Calculated results with some random noise added

* HfO4Zr in Pc, nitrogen substitutional on oxygen (N_O), ordered alloy structure: approximate HSE06 (remark: the host may rearrange around N_O(+5); N_O(+5) may not be converged) E(5+/3+) - E_VBM 1.23 eV
* corundum (Al2O3), fluorine–fluorine defect pair (F_O–F_O): approximate HSE06 E(2+/0) - E_VBM 6.67 eV